{"compound": "amorphous Hf54La42Zr4 oxide", "method": "ML-r²SCAN+rVV10", "remark": "a learned potential made the glass", "density ρ [g/cm^3]": 7.81}
{"compound": "schafarzikite (FeSb₂O₄)", "system": "temperature: 300", "method": "ML-r2SCAN", "κL (avg., isotopically pure, 300 K, r2SCAN-BTE) [W/m-K]": 2.64}
{"compound": "Pnma PdSi(101) on R-3m RbLuO2(0001)", "method": "ML-r²SCAN+rVV10 with HSE06 band edges", "remark": "this method failed a lab check", "n-type Schottky barrier height [eV]": 4.40}
{"compound": "BaCu2O3", "space_group": "Cmmm", "method": "ML-r2SCAN", "formation energy [eV/atom]": -1.49}